Machine-learning estimates, not calculations

| Compound | Space group | Case | Functional | Result |
|---|---|---|---|---|
| bixbyite Sc2O3 | - | Te_O substitutional defect directly beside the As-on-O substitution | ML-HSE06 | E_B (neutral) 0.96 eV |
| cubic BAs | - | substitutional P on the As sublattice paired with an O atom at an interstitial site | estimated HSE06 | binding energy when E_F lies at the valence band's top 0.43 eV |
| diamond | - | Ba on C's site next to Bi on C's site | ML-estimated HSE06 | energy gain upon Ba_C(-2) + Bi_C(0) → Ba_C–Bi_C(-2) 2.84 eV |
| α-Al2O3 | - | nearest-neighbour configuration of the Sn-on-Al substitution and W on the Al sublattice | surrogate HSE06 | binding energy (attraction positive) for Sn_Al(-1) + W_Al(-1) → Sn_Al–W_Al(-2) 0.5 eV |
| alpha-GaN | - | Cl_i-F_i complex | ML-estimated HSE06 | binding energy when E_F lies at mid-gap 1.3 eV |
| α-quartz SiO2 | - | nearest-neighbour pair of an interstitial N atom and interstitial Si | ML-HSE06 | binding energy of the +2 complex 1.95 eV |
| zinc-blende GaAs | F-43m | magnesium on the gallium site beside lithium substituting for gallium | ML-estimated HSE06 | binding energy with pair and constituents neutral 0.28 eV |
| β-Ga2O3 | - | S on the O site paired with an O atom at an interstitial site | ML-estimated HSE06 | binding energy (positive if they attract) (S_O(+2) + O_i(0) → S_O–O_i(+2)) 2.15 eV |